{"compound": "amorphous Ta58Si26Mg16 oxide", "method": "ML-r²SCAN", "remark": "a learned potential made the glass", "formation energy [eV/atom]": -2.94}
{"compound": "In0.125Al0.875As0.3125P0.6875–GaP0.125As0.875 heterointerface (substrate: GaAs(001))", "method": "ML-HSE06 + spin-orbit coupling", "remark": "this method failed a lab check", "hole barrier from the first layer into the second [eV]": -0.71}
{"compound": "amorphous Ge25As32Se43", "method": "ML-r2SCAN+rVV10", "remark": "a learned potential made the glass", "Young's modulus [GPa]": 22.5}
{"compound": "STeZn2", "space_group": "#156", "system": "at 300 K", "method": "ML-r2SCAN+rVV10", "isotopically pure lattice thermal conductivity [W/(m K)]": 10.6}